Estimates, from a fitted model

Summary
Mo2Ba3N6
ML-estimated enthalpy of formation ΔH_f: -0.9 eV/atom
Quick answer: ScClO has a room-temperature ML-estimated formation enthalpy of -3.3 eV/atom.
Using AgKS? Its ML-estimated enthalpy of formation is -0.93 eV/atom.
Yes — the room-temperature ML-estimated formation enthalpy of Mn3H10C2S4N2O12 is -1.15 eV per atom.